Predictions of a model fitted to DFT for possibly hypothetical materials (not calculations)

Crystal & Symmetry & Case & Theory & Remark & Result \\
\hline
O6 Sc2 W1 & Pbcn & point defect $\mathrm{F_{i}}$ & an ML model of the study of a defect (r2SCAN, against HSE06's band edges) & further charges may be stable & ΔH$_{f}$ of the defect at E$_{F}$ = E$_{VBM}$ + E$_{g}$/2 in its most favorable growth limit 2.3 eV \\
barium orthosilicate & Pnma & point defect $\mathrm{Cl_{O}}$, in the growth that favours it most & ML-r2SCAN with HSE06 band edges & further charges may be stable & formation energy for E$_{F}$ in the middle of the band gap 1.8 eV \\
Be1 S3 Si1 & C222$_{1}$ & point defect $\mathrm{Mg_{Si}}$, in the growth that favours it most & ML-r2SCAN with HSE06 band edges & further charges may be stable & formation energy for E$_{F}$ in the middle of the band gap 1.5 eV \\
In6 Mo1 O12 & R$\bar{3}$ & point defect $\mathrm{Co_{In}}$ & an ML model of the study of a defect (r2SCAN, against HSE06's band edges) & further charges may be stable & ΔH$_{f}$ of the defect at E$_{F}$ = E$_{VBM}$ + E$_{g}$/2 in its most favorable growth limit 1.0 eV \\
gallium tantalate & Pbcn & point defect $\mathrm{Al_{i}}$ & an ML model of the study of a defect (r2SCAN, against HSE06's band edges, with one trapped carrier's self-interaction removed) & further charges may be stable & ΔH$_{f}$ of the defect at E$_{F}$ = E$_{VBM}$ + E$_{g}$/2 in its most favorable growth limit -1.5 eV \\
Ag1 P1 S4 Tl2 & Pmn2$_{1}$ & point defect $\mathrm{Tl_{i}}$, in the growth that favours it most & ML-r2SCAN with HSE06 band edges & further charges may be stable & formation energy for E$_{F}$ in the middle of the band gap 1.3 eV \\
As2 Ba1 Sr2 & P$\bar{3}$m1 & point defect $\mathrm{Co_{Sr}}$, in the growth that favours it most & ML-r2SCAN+rVV10 with HSE06 band edges & further charges may be stable & formation energy for E$_{F}$ in the middle of the band gap 2.2 eV \\
Ge1 Hf3 O8 & I$\bar{4}$2m & point defect $\mathrm{Cd_{i}}$ & an ML model of the study of a defect (r2SCAN, against HSE06's band edges) & further charges may be stable & ΔH$_{f}$ of the defect at E$_{F}$ = E$_{VBM}$ + E$_{g}$/2 in its most favorable growth limit 5.5 eV \\